Approximate values from a learned model.

| compound | space group | method | modulus of elasticity in shear [GPa] |
|---|---|---|---|
| monoclinic IrNb₂RhSn₂ | Pm | ML-DFT (r2SCAN) | 72 |